1. LaV₂Ag₃Ru₄ (P4/mmm, tetragonal): ML-r²SCAN electrical resistivity times electron MFP 16 ×10⁻¹⁶ Ω m²
2. Hf₃Co₃N (Fd3̄m, cubic): ML-r²SCAN electrical resistivity times electron MFP 30 ×10⁻¹⁶ Ω m²
3. NbAu2 (I4/mmm): ML-r²SCAN electrical resistivity times electron MFP 10 ×10⁻¹⁶ Ω m²
4. Co₁₆Ge₃As₉Pt₈ (P1̄, triclinic): ML-r²SCAN electrical resistivity times electron MFP 31 ×10⁻¹⁶ Ω m²
5. YTa₄CuSbPt₈ (Pmmm, orthorhombic): ML-r²SCAN electrical resistivity times electron MFP 20 ×10⁻¹⁶ Ω m²
6. Ti₄N₃ (R3m, rhombohedral): ML-r²SCAN electrical resistivity times electron MFP 18 ×10⁻¹⁶ Ω m²
7. Hf2Rh3Si (P63/mmc): ML-r²SCAN electrical resistivity times electron MFP 15 ×10⁻¹⁶ Ω m²
8. SrMnOMo₂ (C2/m, monoclinic): ML-r²SCAN electrical resistivity times electron MFP 33 ×10⁻¹⁶ Ω m²
9. Ge₃Mn₄Ga₄ (R3m, rhombohedral): ML-r²SCAN electrical resistivity times electron MFP 23 ×10⁻¹⁶ Ω m²
10. Sc5CoZn2 (Pbam): ML-r²SCAN electrical resistivity times electron MFP 30 ×10⁻¹⁶ Ω m²
11. Ti₃Fe₈Pt (R3m, rhombohedral): ML-r²SCAN electrical resistivity times electron MFP 17 ×10⁻¹⁶ Ω m²
12. Pb₆PtZn₁₂ (R3̄, rhombohedral): ML-r²SCAN electrical resistivity times electron MFP 21 ×10⁻¹⁶ Ω m²
13. Y₂AgMg₂ (C2/m, monoclinic): ML-r²SCAN electrical resistivity times electron MFP 21 ×10⁻¹⁶ Ω m²
14. CaScHfPt₂ (I4̄m2, tetragonal): ML-r²SCAN electrical resistivity times electron MFP 18 ×10⁻¹⁶ Ω m²
15. Ta3CrMo2C (Fd-3m): ML-r²SCAN electrical resistivity times electron MFP 25 ×10⁻¹⁶ Ω m²
16. BaAu₂CaSn (P4/nmm, tetragonal): ML-r²SCAN electrical resistivity times electron MFP 29 ×10⁻¹⁶ Ω m²
17. SrCaZn₁₀Se₈ (I4̄c2, tetragonal): ML-r²SCAN electrical resistivity times electron MFP 64 ×10⁻¹⁶ Ω m²
18. VRh₄Ga₃ (I4/mmm, tetragonal): ML-r²SCAN electrical resistivity times electron MFP 28 ×10⁻¹⁶ Ω m²
19. YCo₄S₄ (C2/m, monoclinic): ML-r²SCAN electrical resistivity times electron MFP 63 ×10⁻¹⁶ Ω m²
20. Au6ZnSn2 (Cmmm): ML-r²SCAN electrical resistivity times electron MFP 13 ×10⁻¹⁶ Ω m²
21. Ni₃Zn₂Al (P3̄m1, trigonal): ML-r²SCAN electrical resistivity times electron MFP 8 ×10⁻¹⁶ Ω m²
22. YbNi₂Si₂ (I4/mmm, tetragonal): ML-r²SCAN electrical resistivity times electron MFP 10 ×10⁻¹⁶ Ω m²
23. CoAl₆Sn₂ (P6̄2m, hexagonal): ML-r²SCAN electrical resistivity times electron MFP 18 ×10⁻¹⁶ Ω m²
24. V5Co4Cu5P8Rh4 (P3m1): ML-r²SCAN electrical resistivity times electron MFP 34 ×10⁻¹⁶ Ω m²
25. Pd₂CrSe₄ (P4₁22, tetragonal): ML-r²SCAN electrical resistivity times electron MFP 31 ×10⁻¹⁶ Ω m²
26. MgAl₃Zn₃Co₉Ni₁₆ (P4/mmm, tetragonal): ML-r²SCAN electrical resistivity times electron MFP 11 ×10⁻¹⁶ Ω m²
27. La8Al9Ga3Si3Ge (P-62m): ML-r²SCAN electrical resistivity times electron MFP 32 ×10⁻¹⁶ Ω m²
28. Y₃PdAg₂Sn₃ (P6̄2m, hexagonal): ML-r²SCAN electrical resistivity times electron MFP 31 ×10⁻¹⁶ Ω m²
29. V₃Cr₈Au (P3m1, trigonal): ML-r²SCAN electrical resistivity times electron MFP 20 ×10⁻¹⁶ Ω m²
30. Sc₇Ti₂Co₁₅Pd₇Pt (R3̄, rhombohedral): ML-r²SCAN electrical resistivity times electron MFP 24 ×10⁻¹⁶ Ω m²
31. Ba₃RhP₃ (Cmcm, orthorhombic): ML-r²SCAN electrical resistivity times electron MFP 40 ×10⁻¹⁶ Ω m²
32. InIrSi₂ (Cmcm, orthorhombic): ML-r²SCAN electrical resistivity times electron MFP 24 ×10⁻¹⁶ Ω m²